Formula  Space group  Functional  Remark  Result
MoNi$_4$–Ge(110) interface  -  ML-DFT (r2SCAN)  -  specific interfacial energy 0.39 J/m^2
Sc$_2$Se (1 1 0) surface  Pnnm  ML-DFT (r2SCAN)  -  E$_{surf}$ 1.09 J/m^2
amorphous Te$_{0.48}$S$_{0.32}$P$_{0.16}$Ge$_{0.04}$  -  ML-r²SCAN+rVV10  a learned potential made the glass  modulus of elasticity 17.6 GPa
LiZnNi2Sn2  Pmmm  ML-hybrid DFT (HSE06)  -  predicted E$_{gap}$ 0.00 eV